Surrogate-model predictions

Ir3Ge7(110) on top of TiPtGe(110)
functional: ML-predicted r²SCAN+rVV10
remark: this method failed a lab check: work of separation
work of interfacial separation: 3.03 J/m2

Fm-3m NaF(100) on F-43m BeSe(100)
functional: ML-predicted r²SCAN+rVV10
work of interfacial separation: 0.7 J/m2

4H-type SiC(10−10) with an Ag(111) overlayer
functional: ML-predicted r²SCAN+rVV10
remark: this method failed its lab check
work of separation (WoS): 2.09 J/m2

V(111) on top of SrSn2As2(0001)
functional: ML-predicted r²SCAN+rVV10
work of interfacial separation: 2.7 J/m2

Im-3m Ir3Ge7(110) on Fm-3m Cu(111)
functional: ML-predicted r²SCAN+rVV10
work of interfacial separation: 2.55 J/m2

WSi2(001) on top of BaMg2P2(0001)
functional: ML-predicted r²SCAN+rVV10
remark: this method failed a lab check: work of separation
work of interfacial separation: 1.33 J/m2

TaMoN(001) on top of PdAs2(100)
functional: ML-predicted r²SCAN+rVV10
work of interfacial separation: 1.99 J/m2

P6/mmm LaZn5(11-21) on Im-3m Li(100)
functional: ML-predicted r²SCAN+rVV10
work of interfacial separation: 1.63 J/m2

FeNi3(100) on top of B(10-11)
functional: ML-predicted r²SCAN+rVV10
remark: this method failed a lab check: work of separation
work of interfacial separation: 4.69 J/m2

Co2MnAl(111) on top of ScVO4(101)
functional: ML-predicted r²SCAN+rVV10
remark: this method failed a lab check: work of separation
work of interfacial separation: 1.87 J/m2

V2AlC(0001) on top of Rb2Se(111)
functional: ML-predicted r²SCAN+rVV10
remark: this method failed a lab check: work of separation
work of interfacial separation: 0.53 J/m2

CoSi(100) on top of NbB(010)
functional: ML-predicted r²SCAN+rVV10
work of interfacial separation: 4.18 J/m2

Ca4P2O(001) on top of LiH(100)
functional: ML-predicted r²SCAN+rVV10
work of interfacial separation: 0.44 J/m2

YB4(100) on top of In6S7(101)
functional: ML-predicted r²SCAN+rVV10
remark: this method failed a lab check: work of separation
work of interfacial separation: 1.62 J/m2

P4/mmm MnAl(001) on Fd-3m ZrW2(100)
functional: ML-predicted r²SCAN+rVV10
work of interfacial separation: 4.71 J/m2

C2/m NbSb2(10-1) on P-6m2 LiPd(10-11)
functional: ML-predicted r²SCAN+rVV10
work of interfacial separation: 1.96 J/m2

Fd-3m YIr2(100) on I4/mmm TiAl3(001)
functional: ML-predicted r²SCAN+rVV10
work of interfacial separation: 4.64 J/m2

Ni3Si(111) on top of Si2N2O(010)
functional: ML-predicted r²SCAN+rVV10
remark: this method failed a lab check: work of separation
work of interfacial separation: 2.38 J/m2

Ir3Ge7(110) on top of Au(110)
functional: ML-predicted r²SCAN+rVV10
work of interfacial separation: 2.16 J/m2

YMg(110) on top of Ta6S(10-1)
functional: ML-predicted r²SCAN+rVV10
work of interfacial separation: 2.73 J/m2

Ti5Te4(100) on top of Cs2TeBr6(111)
functional: ML-predicted r²SCAN+rVV10
remark: this method failed a lab check: work of separation
work of interfacial separation: 0.33 J/m2

TiSi2(021) [Cmcm] on top of TiAl(101)
functional: ML-predicted r²SCAN+rVV10
work of interfacial separation: 3.15 J/m2

Mo3Ga(100) on top of TaMoN(001)
functional: ML-predicted r²SCAN+rVV10
work of interfacial separation: 2.34 J/m2

NaF(100) on top of Ag2GeO3(001)
functional: ML-predicted r²SCAN+rVV10
work of interfacial separation: 0.49 J/m2